{"compound": "Ba7LaNbSeO10", "space_group": "P-1", "method": "ML-r2SCAN meta-GGA", "ε0 − ε∞": 26}
{"compound": "trigonal GdAlTeO6", "space_group": "P-31c, trigonal", "method": "ML-r2SCAN meta-GGA", "ε0 − ε∞": 9}
{"compound": "triclinic Li10Y2Ni3AgO13", "space_group": "P-1, triclinic", "method": "ML-r²SCAN+U and HSE06", "ε0 − ε∞": 10}
{"compound": "trigonal CsAgAl2Br8", "space_group": "P-3, trigonal", "method": "ML-r²SCAN and r²SCAN+rVV10", "ε0 − ε∞": 2.7}
{"compound": "orthorhombic Ag2ZnSiS4", "space_group": "Immm, orthorhombic", "method": "ML-r2SCAN meta-GGA", "ε0 − ε∞": 3.8}
{"compound": "rhombohedral BaZn3(CO3)4", "space_group": "R-3, rhombohedral", "method": "ML-r2SCAN meta-GGA", "ε0 − ε∞": 7}
{"compound": "tetragonal Ba2Sr2Bi2O", "space_group": "I4/mmm, tetragonal", "method": "ML-r²SCAN and r²SCAN+rVV10", "ε0 − ε∞": 15}
{"compound": "rhombohedral ScAg3Se3", "space_group": "R-3, rhombohedral", "method": "ML-r2SCAN meta-GGA", "ε0 − ε∞": 15}
{"compound": "trigonal CsGd(SO4)2 (cesium gadolinium sulfate)", "space_group": "P-3, trigonal", "method": "ML-r²SCAN+U and HSE06", "ε0 − ε∞": 4.0}
{"compound": "monoclinic CaMn2O4", "space_group": "P2/c, monoclinic", "method": "ML-r²SCAN+U and HSE06", "ε0 − ε∞": 9}
{"compound": "monoclinic PtGe2O6", "space_group": "P21/c, monoclinic", "method": "ML-r²SCAN and HSE06", "ε0 − ε∞": 7}
{"compound": "cubic Th3Bi4", "space_group": "I-43d, cubic", "method": "ML-r²SCAN and r²SCAN+rVV10", "ε0 − ε∞": 12}
{"compound": "orthorhombic CsMnO4 (cesium permanganate)", "space_group": "Pnma, orthorhombic", "method": "ML-r2SCAN meta-GGA", "ε0 − ε∞": 3.0}
{"compound": "Zn3Cd3Se2S4", "space_group": "P-4m2", "method": "ML-r²SCAN and r²SCAN+rVV10", "ε0 − ε∞": 3.4}
{"compound": "tetragonal Mg7Ga12CuAs17", "space_group": "P-42m, tetragonal", "method": "ML-r²SCAN and PBEsol+U", "ε0 − ε∞": 2.8}
{"compound": "monoclinic BiGa3O6", "space_group": "P21/m, monoclinic", "method": "ML-r2SCAN meta-GGA", "ε0 − ε∞": 21}